All results below come from a machine-learned surrogate that estimates what the named method would give; none is a calculation or measurement. Some random noise has been added.

Evaluating the film-substrate work of separation (including relaxation, with the impurity remaining on the surface where it is more stable) for W(110)/C-ended ζ-Fe2N-type W2C(110) with Mg at 10.7 atoms per nm² between film and substrate (remark: this method has passed no lab check, and failed one on pairs that react) with ML-estimated r2SCAN+rVV10 gives about 2.8 J/m².
As for NiAl(110) on Ti-ended aluminium diboride-type TiB2(0001) with 3.4 atoms/nm² of B between them (remark: not checked against measurements), the relaxed separation energy per unit area with ML-estimated r2SCAN comes out at 3.81 J/m2.
ML-estimated r2SCAN predicts the interfacial work of separation for TiN(001) in contact with ZrO2(-111) (baddeleyite structure) across an interface containing S at 11.3 atoms per nm² (remark: not checked against measurements) to be about 0.03 J/m2.
Modelling the Au(111)/NbC(110) (rock salt structure) junction incorporating 1.2e15 Cl atoms per square centimetre (remark: this method has passed no lab check, and failed one on pairs that react) with ML-estimated r2SCAN+rVV10, one finds that the relaxed film-substrate work of separation is 1.2 J/m2.
The ML-estimated r2SCAN+rVV10 functional places the work of separation for the Al(111)/C49-type HfSi2(101) junction incorporating 2.7 H atoms per square nanometre (remark: this method has passed no lab check, and failed one on pairs that react) at 2.0 J/m².
ML-estimated r2SCAN relaxed work of adhesion for a film of Pt(111) on B-ended aluminium diboride-type TiB2(0001) with 12.6 atoms/nm² of Mg at the interface (remark: not checked against measurements): about 3.6 J/m².
Applied to Mo(110) on ZrN(110) (rock salt structure) with an amount of Cl equivalent to 0.58 ML where the two meet (remark: this method has passed no lab check, and failed one on pairs that react), ML-estimated r2SCAN+rVV10 gives the relaxed separation work as 0.6 J/m2.
